# Values estimated by a neural network for materials that may not exist (not first-principles results)

Compound & Space group & System & Theory & Remark & Result \\
\hline
Al alloyed with Tc (T = 800 K) & - & - & ML-r2SCAN meta-GGA & - & ΔG$_{seg}$ at grain boundaries -0.27 eV \\
monolayer BiOCl on Pt3Sn(111) & - & - & ML-r2SCAN+rVV10 & - & work of adhesion W$_{adh}$ for rigid separation 0.34 J m⁻² \\
1L-WSi$_2$N$_4$/HfN(100) interface & - & - & ML-r2SCAN+rVV10 & - & work of adhesion W$_{adh}$ for rigid separation 0.70 J m⁻² \\
cubic CuI(110) contacted by monoclinic Ta$_2$Se$_3$(10$\bar{1}$) & - & - & ML-r2SCAN+rVV10 with HSE06 band edges & this method failed a lab check & electron injection barrier 1.79 eV \\
SiLaTaO$_x$ glass (Si:La:Ta = 69:17:14) & - & - & an ML model of a learned potential & - & ρ 3.63 g cm⁻³ \\
hexagonal ZrNi$_3$(0001) on a tetragonal ZrO$_2$(001) substrate & - & - & ML-r2SCAN+rVV10 & this method failed a lab check & work of separation (WoS) 2.06 J m⁻² \\
InSe(0001) (P6$_3$/mmc) contacted by 1T-PdTe$_2$(0001) & - & - & ML-r2SCAN+rVV10 with HSE06 band edges & this method failed a lab check & electron injection barrier 0.15 eV \\
FeCoRuAl & F$\bar{4}$3m, cubic & - & ML-r2SCAN, quasi-harmonic to first order & - & average linear CTE at 300 K (r2SCAN) 9.0 ppm/K \\
H$_5$C$_2$SeN$_2$O$_3$ & C2/c, monoclinic & interstitial O & ML-r2SCAN with HSE06 band edges & further charges may be stable & (+/0) charge transition level above the VBM 0.80 eV \\
NiPt(YO$_3$)$_2$ & R$\bar{3}$, rhombohedral & - & ML-r2SCAN+U & without LO-TO splitting & highest Γ-point phonon frequency 659 1/cm \\
Mg$_{12}$Ga$_3$B$_2$N$_{13}$ & I$\bar{4}$, tetragonal & - & ML-r2SCAN meta-GGA & without LO-TO splitting & highest Γ-point phonon frequency 973 1/cm \\
Pd5ZnB & Fd-3m & - & ML-r2SCAN meta-GGA & - & resistivity ρ at 300 K 14.8 μΩ·cm \\
amorphous SiO$_2$/HfO$_2$ interface modified by an oxide layer of 75 at.% Th and 25 at.% Pb on a cation basis & - & - & ML-r2SCAN meta-GGA & a learned potential made the glass; this method failed a lab check; the HfO2 is largely crystalline & ΔVt -0.498 V \\
InSiAsO$_6$ & P4$_2$nm, tetragonal & (110) face, from the bulk band edges & ML-HSE06 hybrid DFT & - & valence band maximum below the vacuum level 8.94 eV \\
film of TiGe$_2$ on AlN(10$\bar{1}$0) & - & - & ML-r2SCAN with HSE06 band edges & this method failed a lab check & electron injection barrier 2.27 eV \\
NbNiTe$_2$ & Pmna, orthorhombic & (010) face & ML-r2SCAN meta-GGA & - & DFT-r2SCAN NH adsorption energy 1.39 eV \\